crystalline W3ScN4/a-ZrO2 interface, interfacial oxygen 4.5 nm⁻² | ML-DFT (r2SCAN) (remark: a learned potential made the glass) | ideal work of separation with unrelaxed surfaces: 4.63 J/m^2
largely disordered RuY/a-Al2O3 interface | ML-DFT (r2SCAN) (remark: a learned potential made the glass) | ideal work of separation with unrelaxed surfaces: 4.02 J/m^2
Co3Sr/a-SiO2 interface | ML-DFT (r2SCAN) (remark: a learned potential made the glass) | ideal work of separation with unrelaxed surfaces: 1.91 J/m^2
crystalline Ir3WC4 on amorphous Al2O3 with 7 O/nm² between them | ML-DFT (r2SCAN) (remark: a learned potential made the glass) | ideal work of separation with unrelaxed surfaces: 1.75 J/m^2
Y3Ti on amorphous SiO2 | ML-DFT (r2SCAN) (remark: a learned potential made the glass) | ideal work of separation with unrelaxed surfaces: 3.59 J/m^2
Rh3Pt/a-Al2O3 interface | ML-DFT (r2SCAN) (remark: a learned potential made the glass) | ideal work of separation with unrelaxed surfaces: 1.32 J/m^2
crystalline Ti3AlN4 on amorphous HfO2 with 2 O/nm² between them | ML-DFT (r2SCAN) (remark: a learned potential made the glass) | ideal work of separation with unrelaxed surfaces: 3.75 J/m^2
Au3Zr/a-ZrO2 interface, interfacial oxygen 2 nm⁻² | ML-DFT (r2SCAN) (remark: a learned potential made the glass) | ideal work of separation with unrelaxed surfaces: 3.34 J/m^2